Machine-learning estimates, not calculations

Q: What does estimated r2SCAN give for the Bi_C–V_C complex, q = -1 in SiC (P63mc) (4H)?
A: The migration enthalpy is 4.74 eV.

Q: What does estimated HSE06 give for Sb in interstitial configuration [+3] in CaF2 (fluorite-type)?
A: The migration barrier is 1.94 eV.

Q: What does ML-estimated r2SCAN give for Au atom at an interstitial site in the -1 charge state in TiO2 (P42/mnm) (rutile)?
A: The activation energy for migration is 1.18 eV.

Task: estimate the estimated r2SCAN result for Co_int with charge +1 in zinc-blende CdTe.
Answer: hopping barrier for long-range diffusion 0.48 eV

Q: What does ML-predicted r2SCAN give for the interstitial Mn atom [+3] in ZrO2 (P42/nmc) (tetragonal)?
A: The rate-limiting migration barrier is 2.11 eV.

Task: estimate the ML-estimated r2SCAN result for Ge in interstitial configuration in charge state +1 in ZnSe (F-43m) (zinc-blende).
Answer: hopping barrier for long-range diffusion 0.61 eV

Q: What does estimated r2SCAN give for migration of interstitial As in BeO (P63mc) (wurtzite, charge -1)?
A: The migration barrier is 1.36 eV.

Q: What does surrogate r2SCAN give for the 0 state of interstitial Ni atoms in Ga2O3 (C2/m) (β-phase)?
A: The rate-limiting migration barrier is 0.37 eV.

Q: What does ML-HSE06 give for As on interstitial sites [+5] in rutile GeO2?
A: The migration energy is 1.29 eV.

Q: What does ML-estimated r2SCAN give for Ni on La moving with a neighbouring V_La with charge -2 in La2O3 (P-3m1) (hexagonal)?
A: The rate-limiting migration barrier is 2.1 eV.

Q: What does ML-estimated HSE06 give for Cr atom at an interstitial site in the +2 charge state in GaN (P63mc) (wurtzite)?
A: The long-range migration barrier is 1.62 eV.

Task: estimate the ML-estimated r2SCAN result for Nb migration by the interstitial mechanism in In2O3 (Ia-3) (bixbyite, charge +4).
Answer: migration barrier 1.66 eV

Task: estimate the ML-estimated HSE06 result for interstitial Ag with charge +2 in SnO (tetragonal).
Answer: activation energy for migration 0.52 eV

Task: estimate the estimated HSE06 result for Ge on interstitial sites with charge 0 in BAs (F-43m) (zinc-blende).
Answer: diffusion barrier 1.55 eV

Task: estimate the estimated r2SCAN result for mobile interstitial P, q = +3 in Al2O3 (R-3c) (corundum).
Answer: migration barrier 2.81 eV

Q: What does ML-estimated r2SCAN give for Sr migration by the interstitial mechanism in HfO2 (P21/c) (monoclinic, charge +2)?
A: The diffusion barrier is 2.35 eV.

Task: estimate the ML-predicted r²SCAN result for vanadium migration by the interstitial mechanism in Y2O3 (Ia-3) (bixbyite, charge +3).
Answer: migration barrier 1.92 eV

Task: estimate the ML-predicted r2SCAN result for the +3 state of the Bi interstitial in SnO2 (rutile).
Answer: kinetic barrier to long-range diffusion 1.47 eV

Task: estimate the ML-estimated r2SCAN result for vacancy-mediated niobium diffusion in MgO (Fm-3m) (rock-salt, on Mg's site, paired with a vacancy of Mg, charge -1).
Answer: energy barrier for diffusion (excluding formation) 3.06 eV

Task: estimate the ML-estimated r2SCAN result for Mo migration by the vacancy mechanism in Sc2O3 (Ia-3) (bixbyite, on Sc's site, paired with a vacancy of Sc, charge -2).
Answer: migration barrier 2.97 eV

Task: estimate the ML-HSE06 result for Si(i), q = 0 in GaP (zinc-blende).
Answer: migration enthalpy 0.79 eV